Estimated by a model fitted to DFT

Crystal; Symmetry; Case; Theory; Remark; Result
monoclinic HfO2; P21/c; Fe_Hf–C_Hf pair; ML-HSE06; -; binding energy of the complex (positive if bound) for C_Hf′′′′ + Fe_Hf′′ ⇌ (C_Hf–Fe_Hf)′′′′′′ -0.96 eV
Si3N4; P63/m; interstitial tantalum diffusion, β-phase, +1 charge state; ML-HSE06; -; migration barrier 0.98 eV
α-Al2O3; -; Na_i–Te_O pair; ML-predicted HSE06; shallow levels aren't counted; charge-state transition level (4+/5+) under the CBM 7.89 eV
Cu2O; Pn-3m; Mo on Cu's site next to Na on Cu's site; ML-predicted HSE06; -; binding energy of the complex (positive if bound) for Mo_Cu× + Na_Cu× ⇌ (Mo_Cu–Na_Cu)× 0.07 eV
AlAs; F-43m; interstitial zirconium diffusion, zinc-blende, +4 charge state; ML-predicted r²SCAN; -; migration barrier 2.08 eV
zincblende SiGe; F-43m; Sb_Ge–Ag_Ge pair, chemically ordered alloy; ML-estimated HSE06; shallow levels aren't counted; charge-state transition level (0/+) referenced to the VBM 0.18 eV
anatase TiO2; I41/amd; Sc_Ti–Ca_Ti pair; ML-predicted HSE06; shallow levels aren't counted; charge-state transition level (3-/-) referenced to the VBM 1.43 eV
4H-SiC; P63mc; Mn_Si–Bi_C pair; surrogate HSE06; -; binding energy of the complex (positive if bound) for Bi_C• + Mn_Si• ⇌ (Bi_C–Mn_Si)•• 0.65 eV
β-Ga2O3; -; Fe_Ga–Fe_Ga pair; estimated HSE06; shallow levels aren't counted; charge-state transition level (0/+) referenced to the VBM 0.67 eV
rhombohedral LaAlO3; R-3c; Al on La's site next to B on Al's site; ML-predicted HSE06; -; binding energy of the complex (positive if bound) for Al_La′ + B_Al× ⇌ (Al_La–B_Al)′ 0.23 eV
In2O3; Ia-3; interstitial niobium diffusion, bixbyite, +3 charge state; ML-predicted r²SCAN; -; migration barrier 1.81 eV
zircon (ZrSiO4); -; C_O–Ag_Zr pair; estimated HSE06; -; binding energy of the complex (positive if bound) for Ag_Zr′′ + C_O•••• ⇌ (Ag_Zr–C_O)•• 4.92 eV
diamond-cubic Ge; -; complex of vanadium at an interstitial site and a substitutional silicon atom; estimated HSE06; -; binding energy of the complex (positive if bound) for E_F = E_v + E_g/2 0.12 eV
cubic Sc2O3; Ia-3; Ti_Sc–Si_O pair; ML-estimated HSE06; shallow levels aren't counted; charge-state transition level (5+/7+) referenced to the VBM 1.87 eV
diamond (C); -; H_i–Be_i pair; surrogate HSE06; -; binding energy of the complex (positive if bound) for Be_i• + H_i× ⇌ (Be_i–H_i)• 1.36 eV
Ag; Fm-3m; Zr migration by the vacancy mechanism, fcc, on Ag's site, paired with a vacancy of Ag; ML-predicted r²SCAN; -; migration barrier 0.7 eV
InGaZnO4; P2/m; Hf on Ga's site next to W on Zn's site, an ordered alloy; ML-estimated HSE06; shallow levels aren't counted; charge-state transition level (3+/4+) under the CBM 1.2 eV
wurtzite AlN; -; Zr_Al–As_N pair; estimated HSE06; -; binding energy of the complex (positive if bound) for As_N× + Zr_Al• ⇌ (As_N–Zr_Al)• 0.13 eV
Si; Fd-3m; interstitial gallium diffusion, diamond-cubic, -1 charge state; ML-predicted r²SCAN; -; migration barrier 0.91 eV
cubic GaAs; -; Si_As–Se_As pair; ML-estimated HSE06; -; binding energy of the complex (positive if bound) for neutral defects 1.63 eV
sinoite (Si2N2O); -; K_i–Cl_O pair; ML-HSE06; shallow levels aren't counted; charge-state transition level (0/2+) referenced to the VBM 3.56 eV
wurtzite GaN; P63mc; V_N–In_Ga pair; ML-estimated HSE06; shallow levels aren't counted; charge-state transition level (-/0) referenced to the VBM 3.19 eV
BN; F-43m; V_B–W_B pair; estimated HSE06; shallow levels aren't counted; charge-state transition level (0/+) referenced to the VBM 2.15 eV
cubic BAs; F-43m; Si on B's site next to interstitial Mn; surrogate HSE06; -; binding energy of the complex (positive if bound) for Si_B• + Mn_i× ⇌ (Si_B–Mn_i)• 0 eV
CuAu-I ordered InGaAs2; P-4m2; Re_In–Cu_In pair, chemically ordered alloy; surrogate HSE06; -; binding energy of the complex (positive if bound) for Cu_In′ + Re_In• ⇌ (Cu_In–Re_In)× 0.82 eV
α-quartz SiO2; -; P_O–C_O pair; surrogate HSE06; -; binding energy of the complex (positive if bound) for n-type limit, E_F = E_c -0.62 eV
B4 ZnO; -; Se_O–S_O pair; ML-predicted HSE06; -; binding energy of the complex (positive if bound) for neutral defects -0.03 eV
cubic Y2O3; -; Be_i–Be_Y pair; ML-estimated HSE06; -; binding energy of the complex (positive if bound) for Be_Y• + Be_i•• ⇌ (Be_Y–Be_i)••• 0.6 eV
alpha-quartz GeO2; -; Fe_Ge–Ag_Ge pair; ML-estimated HSE06; shallow levels aren't counted; charge-state transition level (4-/3-) referenced to the VBM 5.21 eV